Estimates, from a fitted model

Columns: ML-estimated volume modulus [GPa]; ML-estimated volume per atom [Å³]; ML-estimated indentation hardness [GPa]
Gd3C4, 112 15.16 8.0
IrO (P6₃/mmc), 283 11.06 11.1
Ti₃Si₀.₈Ge₀.₂C₂, 180 12.04 3.45
Ti₃Si₀.₇₇Ge₀.₂₃C₂ (P6₃/mmc), 179 12.04 3.44
TbLiSe₂, 42.8 23.5 2.01
Ba₀.₉₂Ni₄Sb₇.₅Sn₄.₅ (Im-3), 82 23.5 4.95
H₄Rh₄Se₆IN, 54 17.02 2.92
LiInTe₂O₈, 121 11.58 6.7